A fitted model's guesses for known or invented materials (not first-principles results):

| formula | symmetry | method | in-plane (ab) hole effective mass [m₀] |
|---|---|---|---|
| trigonal K2Ti2Pt2Se7 | P-3m1 | ML-r²SCAN | 0.9 |